ML-r²SCAN gives SrNiAs [P63/mmc] a plasmonic quality −ε1/ε2 at 633 nm of 0.28. ML-r²SCAN gives Ag5NiCu2Ga2Al3Hf2 [P-4m2, #115] a plasmonic quality −ε1/ε2 at 633 nm of 0.18. ML-r²SCAN gives Zr7WB16 [R-3m] a plasmonic quality −ε1/ε2 at 633 nm of 0.08. ML-r²SCAN gives Ca2Pd3NiIn2 intermetallic [P3m1, #156] a plasmonic quality −ε1/ε2 at 633 nm of 0.63. ML-r²SCAN predicts that CaY2Zn intermetallic [P4/mmm, #123] has a plasmonic quality −ε1/ε2 at 633 nm of 0.47. ML-r²SCAN gives Au2TiCu intermetallic [Fm-3m, #225] a plasmonic quality −ε1/ε2 at 633 nm of 0.06. ML-r²SCAN gives YMgRh4Al2 intermetallic [P4/mmm, #123] a plasmonic quality −ε1/ε2 at 633 nm of 0.09. ML-r²SCAN gives HfPt2Sn4 intermetallic [R-3m, #166] a plasmonic quality −ε1/ε2 at 633 nm of 0.02. ML-r²SCAN gives Si6NbW2 [C2/m, #12] a plasmonic quality −ε1/ε2 at 633 nm of 0.03. ML-r²SCAN predicts that Ca5Pd2Rh intermetallic [I4/mcm, #140] has a plasmonic quality −ε1/ε2 at 633 nm of 0.20. ML-r²SCAN predicts that Ca2La5CuIr [P4/mmm] has a plasmonic quality −ε1/ε2 at 633 nm of 0.51. ML-r²SCAN gives AgSrAl14 intermetallic [Amm2, #38] a plasmonic quality −ε1/ε2 at 633 nm of 1.34. ML-r²SCAN gives Pd8Al4Ti2YBa [P-6m2, #187] a plasmonic quality −ε1/ε2 at 633 nm of 0.16. ML-r²SCAN gives Sc2MgHf intermetallic [P-6m2, #187] a plasmonic quality −ε1/ε2 at 633 nm of 0.19. ML-r²SCAN gives Pd12AlSb3 (palladium aluminum antimonide) [P4/mmm, #123] a plasmonic quality −ε1/ε2 at 633 nm of 0.15. ML-r²SCAN predicts that Cu6RhPd [R-3] has a plasmonic quality −ε1/ε2 at 633 nm of 0.49. ML-r²SCAN predicts that ScTi3Cu2Si8Pd6 [Amm2, #38] has a plasmonic quality −ε1/ε2 at 633 nm of 0.00. ML-r²SCAN gives Zn6Ir3Pd5Pt10 [Pmmm] a plasmonic quality −ε1/ε2 at 633 nm of 0.60. ML-r²SCAN predicts that NiCu2Ir intermetallic [I4/mmm, #139] has a plasmonic quality −ε1/ε2 at 633 nm of 0.51. ML-r²SCAN gives ordered Sr0.5Ca1.5LaCo6 [Immm, #71] a plasmonic quality −ε1/ε2 at 633 nm of 0.09. ML-r²SCAN predicts that RhZnGe (rhodium zinc germanide) [P4/nmm, #129] has a plasmonic quality −ε1/ε2 at 633 nm of 0.07. ML-r²SCAN gives Co33Pd9Pt10 intermetallic [P-3m1, #164] a plasmonic quality −ε1/ε2 at 633 nm of 0.47. ML-r²SCAN gives Rh4PdIr2NiCu2 [Cm, #8] a plasmonic quality −ε1/ε2 at 633 nm of 0.75. ML-r²SCAN predicts that LaMg2Cu2 intermetallic [C2/m, #12] has a plasmonic quality −ε1/ε2 at 633 nm of 0.57. ML-r²SCAN predicts that SrMgPt2In intermetallic [P-42m, #111] has a plasmonic quality −ε1/ε2 at 633 nm of 0.57. ML-r²SCAN predicts that Y2PdHf5 intermetallic [Cmcm, #63] has a plasmonic quality −ε1/ε2 at 633 nm of 0.15. ML-r²SCAN gives Ca3Ni4Ga2 [C2/m] a plasmonic quality −ε1/ε2 at 633 nm of 0.34. ML-r²SCAN gives MnPt2Au [P4/mmm] a plasmonic quality −ε1/ε2 at 633 nm of 0.06. ML-r²SCAN gives Ti2NbMo intermetallic [F-43m, #216] a plasmonic quality −ε1/ε2 at 633 nm of 0.09. ML-r²SCAN predicts that Zr4AgIn3 [Pmmm] has a plasmonic quality −ε1/ε2 at 633 nm of 0.03. ML-r²SCAN predicts that MnNiCu2 intermetallic [I4/mmm, #139] has a plasmonic quality −ε1/ε2 at 633 nm of 0.10. ML-r²SCAN predicts that Pd5PbTe (palladium lead telluride) [P4/mmm, #123] has a plasmonic quality −ε1/ε2 at 633 nm of 0.38.